Ag3 Au1 Bi2 Pd6 (Immm, #71) by ML-r2SCAN meta-GGA => shear modulus 28.7 GPa
C3 Ge1 Hf4 (P6₃/mmc, #194) by ML-r2SCAN meta-GGA => bulk modulus 200 GPa
Mn5 O18 Te3 Zn4 (C2/c, #15), at 300 K by ML-r2SCAN+U => isotopically pure lattice thermal conductivity 4.4 W/(m K)
Ir2 Pt4 Si3 (P6/mmm, #191) by ML-r2SCAN meta-GGA => phonon-limited resistivity at 300 K 19.7 μΩ cm
C₂₄H₂₃GeO₅S (P1, #1) by ML-HSE06 hybrid DFT => predicted band gap 3.15 eV
a-Ge₃₄Se₄₄S₂₂ by ML-r2SCAN with HSE06's shift (remark: a learned potential made the glass; this method failed a lab check) => predicted Tauc gap 1.66 eV
HfMo2 on GaAs(110) by ML-r2SCAN meta-GGA => interface energy 0.51 J/m²
TaCoGe3 (Pn-3m), (111) surface by ML-r2SCAN meta-GGA => work function 4.53 eV
Zn0.75Mg0.25Se/Al0.5625Ga0.4375As on ZnSe0.5Te0.5(110) by ML-HSE06+SOC (remark: this method failed a lab check) => electron barrier from the first layer into the second 0.21 eV
Ti₂Pd₃/beryllium telluride (001) interface by ML-r2SCAN meta-GGA => interface energy 0.63 J/m²
Ca2 Hf1 O6 Pd1 (P2₁/m, #11) by ML-r2SCAN meta-GGA => bulk modulus 169 GPa
P-43m Cu3TaTe4(110) on Pmc21 ScAlN2(110) [wurtzite (10-10)] by ML-r2SCAN+rVV10 with HSE06 band edges => valence offset (film less substrate) 1.21 eV
Ca3 Ga1 P3 (Cmce, #64) by ML-r2SCAN meta-GGA => bulk modulus 57 GPa
Ga2 Mg1 Sb4 Si1 (I-42m, #121), V_Sb by ML-DD-RSH-CAM (remark: further charges may be stable) => transition level above valence band (+1/0) 0.53 eV
CdTe₀.₆₈₇₅Se₀.₃₁₂₅/Ga₀.₆₈₇₅In₀.₃₁₂₅As heterojunction (substrate: GaSb(001)) by ML-HSE06+SOC (remark: this method failed a lab check) => electron barrier from the first layer into the second -0.59 eV
NbO(VO4) (Cc) by ML-r2SCAN meta-GGA => electronic permittivity 4.97